Crystal & Space group & Functional & Density of states at the Fermi level [per eV per atom] \\
\hline
La3YIr2RhAu5 & C2, No. 5 & ML-r2SCAN & 0.385 \\
Ta3ZrGe2C2 & P3m1, No. 156 & ML-r2SCAN & 0.376 \\